Estimates, from a fitted model

Columns: ML-estimated band-gap energy [eV]; ML-estimated volume per atom [Å³ per atom]; ML-estimated formation enthalpy [eV per atom]
LaNbFe2O6: 1.5 11.99 -2.6
RbB4Te6: 1.9 28.2 -0.08
ZnFe4Te0.7S6.3: 0.58 18.44 -0.58
SrCe4Gd4O15: 3.4 14.56 -3.7
Bi3Te4F5O10: 3.5 15.10 -1.5
Er3TlAg10Se10: 1.1 23.2 -0.73
Sr2MgAs2: 1.6 28.5 -1.2
Ni5B3O9F: 3.9 9.37 -1.9
Li2HfSeS2: 2.3 18.80 -1.7
Ba2AsSbS5: 2.0 27.6 -1.2
Mo2Cl2O: 2.1 20.0 -1.2
Zn5.8GaSn0.2O8: 3.1 11.73 -1.9
Rb6Dy21Se34Cl: 1.8 29.2 -2.0
Cu2V1.5Ta0.5O7: 2.1 13.00 -1.9
NaBe2BH2O3: 6.2 9.78 -2.0
Mg2Sn0.54Si0.46: 0.51 23.7 -0.25
Rb1.54Cu1.14Ti6.86O16: 2.2 12.48 -3.0
Pb0.29Ge0.71Se: 0.9 25.1 -0.37
ZnGe0.5Sn0.5P2: 1.8 21.3 -0.29
LiInCuFeS4: 1.5 20.7 -0.80
NdH3Cl3N: 5.5 16.54 -1.5
Eu0.75Ba0.25Se: 2.1 30.9 -2.3
ZnCu1.61Ag0.39SnS4: 1.5 20.5 -0.57
Ni2S3O8 (C2/c): 4.0 12.22 -1.3
titanium(III) oxyfluoride: 1.5 11.23 -3.4
MgSn0.91Ge0.09N2 (Fm-3m): 2.5 11.78 -0.54
ZnS0.52O0.48: 3.0 15.75 -1.4
SrRuO2F: 0.79 12.85 -2.3
RbMo3O9: 2.1 14.44 -2.0
Tl4InTe3: 0.45 31.7 -0.32
Si0.14TePb0.86: 0.40 32.6 -0.32
Fe0.97Ba0.03Si: 0.15 11.77 -0.37